amorphous Sb34Ge11Se36Te19 by ML-r2SCAN with HSE06's shift (remark: a learned potential made the glass; this method failed a lab check) -> estimated Tauc gap 0.90 eV
amorphous Te85Nb15 oxide by ML-r2SCAN with HSE06's shift (remark: a learned potential made the glass; this method failed a lab check) -> estimated Tauc gap 3.54 eV
amorphous SnWSiO$_x$ (Sn:W:Si = 50:31:19) by ML-r2SCAN with HSE06's shift (remark: a learned potential made the glass; this method failed a lab check) -> estimated Tauc gap 3.89 eV
amorphous Si-Hf-O-N (cation ratio Si:Hf = 58:42, N/(N+O) = 0.2) by ML-r2SCAN with HSE06's shift (remark: a learned potential made the glass; this method failed a lab check) -> estimated Tauc gap 4.66 eV
amorphous boron lithium oxide (Li/(B+Li) = 0.05) by ML-r2SCAN with HSE06's shift (remark: a learned potential made the glass; this method failed a lab check) -> estimated Tauc gap 7.99 eV
amorphous Ge–As–Se (20 at.% Ge, 52 at.% As and 28 at.% Se) by ML-r2SCAN with HSE06's shift (remark: a learned potential made the glass; this method failed a lab check) -> estimated Tauc gap 0.99 eV
amorphous Si-Ca-O-N (cation ratio Si:Ca = 78:22, N/(N+O) = 0.81) by ML-r2SCAN with HSE06's shift (remark: a learned potential made the glass; this method failed a lab check) -> estimated Tauc gap 4.62 eV
amorphous HfBaO$_x$ (Hf:Ba = 73:27) by ML-r2SCAN with HSE06's shift (remark: a learned potential made the glass; this method failed a lab check) -> estimated Tauc gap 5.47 eV
amorphous AlTiHfO$_x$ (Al:Ti:Hf = 70:22:8) by ML-r2SCAN with HSE06's shift (remark: a learned potential made the glass; this method failed a lab check) -> estimated Tauc gap 4.37 eV
amorphous P12Sn7Se81 by ML-r2SCAN with HSE06's shift (remark: a learned potential made the glass; this method failed a lab check) -> estimated Tauc gap 1.39 eV
amorphous B74Ge23Si3 oxide by ML-r2SCAN with HSE06's shift (remark: a learned potential made the glass; this method failed a lab check) -> estimated Tauc gap 6.38 eV
amorphous TaBaTeO$_x$ (Ta:Ba:Te = 66:20:14) by ML-r2SCAN with HSE06's shift (remark: a learned potential made the glass; this method failed a lab check) -> estimated Tauc gap 4.47 eV
amorphous W96Si4 oxynitride with 12% N by ML-r2SCAN with HSE06's shift (remark: a learned potential made the glass; this method failed a lab check) -> estimated Tauc gap 3.60 eV
amorphous Si-Ca-B-Mg-O-N (cation ratio Si:Ca:B:Mg = 57:15:15:13, N/(N+O) = 0.28) by ML-r2SCAN with HSE06's shift (remark: a learned potential made the glass; this method failed a lab check) -> estimated Tauc gap 5.50 eV
amorphous Ga–Te (7 at.% Ga and 93 at.% Te) by ML-r2SCAN with HSE06's shift (remark: a learned potential made the glass; this method failed a lab check) -> estimated Tauc gap 0.52 eV
amorphous WTaO$_x$ (W:Ta = 57:43) by ML-r2SCAN with HSE06's shift (remark: a learned potential made the glass; this method failed a lab check) -> estimated Tauc gap 4.06 eV